Calculated results with some random noise added

## Si-I, substitutional Al adjacent to substitutional Sb
approximate DFT-HSE06 results
binding energy for $\mathrm{Al_{Si}}^{1-}$ + $\mathrm{Sb_{Si}}^{1+}$ ⇌ ($\mathrm{Al_{Si}}$-$\mathrm{Sb_{Si}}$)$^{0}$ (positive means attraction): 0.45 eV

## HfZrO4 [Pc], C on O's site next to Y on Zr's site, an ordered alloy
approximate DFT-HSE06 results
remark: the host may rearrange around C_O(+4)
binding energy for Fermi energy at mid-gap (positive means attraction): 0.6 eV

## cubic CaF$_2$, substitutional Na impurity at the Ca site adjacent to interstitial F
approximate DFT-HSE06 results
binding energy for $\mathrm{Na_{Ca}}^{1-}$ + $\mathrm{F_{i}}^{0}$ ⇌ ($\mathrm{Na_{Ca}}$-$\mathrm{F_{i}}$)$^{1-}$ (positive means attraction): -0.1 eV

## CdTe [F-43m], Ni migration by the interstitial mechanism, zinc-blende, charge +1, unpaired electrons: 1
approximate DFT-r2SCAN results
remark: The search reached its limit of time before it had tried every likely hop, so a lower path is likelier than usual
energy barrier for three-dimensional migration: 0.35 eV

## diamond-cubic Ge, interstitial Ta ($\mathrm{Ta_{i}}$) diffusion, q = +1, unpaired electrons: 2
approximate DFT-HSE06 results
energy barrier for three-dimensional migration: 1.73 eV

## polar orthorhombic HfO$_2$, interstitial vanadium diffusion, q = +5
approximate DFT-r2SCAN results
barrier to migration in the [0 0 1] direction: 2.22 eV

## tetragonal GeO$_2$, substitutional Al impurity at the Ge site adjacent to a substitutional N impurity at the O site
approximate DFT-HSE06 results
binding energy for $\mathrm{Al_{Ge}}^{1-}$ + $\mathrm{N_{O}}^{1-}$ ⇌ ($\mathrm{Al_{Ge}}$-$\mathrm{N_{O}}$)$^{2-}$ (positive means attraction): -1.29 eV

## wurtzite AlN [P63mc], Y on Al's site next to a vacancy of Al
approximate DFT-HSE06 results
remark: Y_Al–v_Al can rearrange into a lower defect; v_Al can rearrange into a lower defect
binding energy for Fermi energy at mid-gap (positive means attraction): 0.46 eV

## zinc-blende ZnS, Cu–vacancy pair moving on the Zn sublattice, q = -3
approximate DFT-HSE06 results
remark: The guest and the vacancy have formal charges of one sign, so they may repel, and be kept together only by the definition
energy barrier for three-dimensional migration: 0.85 eV

## Al2O3 [C2/m], W migration by the interstitial mechanism, θ-phase, charge +2, unpaired electrons: 2
approximate DFT-r2SCAN results
barrier to migration in the [0 1 0] direction: 1.08 eV

## wurtzite ZnO [P6$_3$mc], substitutional Cu impurity at the Zn site adjacent to a substitutional S impurity at the O site
approximate DFT-HSE06 results
remark: Cu_Zn–S_O can rearrange into a lower defect; at or just beyond a band edge in HSE06
charge-state transition level (1−/0) referenced to the VBM: 2.49 eV

## beta-Si$_3$N$_4$, substitutional Al impurity at the Si site adjacent to an interstitial O atom
approximate DFT-HSE06 results
remark: the host may rearrange around Al_Si–O_i(-3); the host may rearrange around O_i(-2)
binding energy for $\mathrm{Al_{Si}}^{1-}$ + $\mathrm{O_{i}}^{2-}$ ⇌ ($\mathrm{Al_{Si}}$-$\mathrm{O_{i}}$)$^{3-}$ (positive means attraction): -0.85 eV

## wurtzite GaN, substitutional P impurity at the N site adjacent to an interstitial H atom
approximate DFT-HSE06 results
charge-state transition level (1−/1+) referenced to the VBM: 2.59 eV

## monoclinic ZrO2 [P21/c], vacancy of O next to interstitial H
approximate DFT-HSE06 results
binding energy for $\mathrm{v_{O}}^{1-}$ + $\mathrm{H_{i}}^{1-}$ ⇌ ($\mathrm{v_{O}}$-$\mathrm{H_{i}}$)$^{2-}$ (positive means attraction): 0.78 eV

## zircon-type ZrSiO$_4$, Cl–vacancy pair moving on the O sublattice, q = +3
approximate DFT-HSE06 results
energy barrier for three-dimensional migration: 3.19 eV

## 3C-SiC [F$\bar{4}$3m], antisite C on the Si sublattice adjacent to a Si vacancy defect
approximate DFT-HSE06 results
remark: C_Si–v_Si(+1) can rearrange into a lower defect; C_Si–v_Si can rearrange into a lower defect
charge-state transition level (0/1+) referenced to the VBM: 0.31 eV

## cubic Y$_2$O$_3$, substitutional Hf impurity at the Y site adjacent to an O vacancy defect
approximate DFT-HSE06 results
binding energy for neutral pair from neutral constituents (positive means attraction): 0.14 eV

## 2H-WSe$_2$, substitutional O impurity at the Se site adjacent to an interstitial H atom
approximate DFT-HSE06 results
charge-state transition level (0/1+) referenced to the VBM: 1.48 eV

## zircon-type HfSiO$_4$, substitutional Al impurity at the Si site adjacent to an O vacancy defect
approximate DFT-HSE06 results
charge-state transition level (0/1+) referenced to the VBM: 3.87 eV

## zinc-blende GaAs [F-43m], O on As's site next to Si on As's site
approximate DFT-HSE06 results
remark: the host may rearrange around O_As–Si_As(-2)
charge-state transition level (2−/0) referenced to the VBM: 1.72 eV

## InGaZnO4 [P2/m], interstitial O next to interstitial O, an ordered alloy
approximate DFT-HSE06 results
binding energy for $\mathrm{O_{i}}^{2-}$ + $\mathrm{O_{i}}^{0}$ ⇌ ($\mathrm{O_{i}}$-$\mathrm{O_{i}}$)$^{2-}$ (positive means attraction): 0.05 eV

## zinc-blende ZnTe, interstitial Ge ($\mathrm{Ge_{i}}$) diffusion, q = 0
approximate DFT-r2SCAN results
remark: The lowest form's or the saddle's largest moves, in the smaller cell and then in HSE06, add up to over 0.8 Å, so HSE06's value is less sure
energy barrier for three-dimensional migration: 0.75 eV

## quartz (SiO$_2$) [P3$_2$21], substitutional C impurity at the O site adjacent to an O vacancy defect
approximate DFT-HSE06 results
remark: C_O–v_O(0) has rearranged away from the named sites
binding energy for $\mathrm{C_{O}}^{0}$ + $\mathrm{v_{O}}^{0}$ ⇌ ($\mathrm{C_{O}}$-$\mathrm{v_{O}}$)$^{0}$ (positive means attraction): 1.15 eV

## C [Fd$\bar{3}$m], substitutional B adjacent to substitutional Be
approximate DFT-HSE06 results
binding energy for $\mathrm{B_{C}}^{1-}$ + $\mathrm{Be_{C}}^{0}$ ⇌ ($\mathrm{B_{C}}$-$\mathrm{Be_{C}}$)$^{1-}$ (positive means attraction): 1.09 eV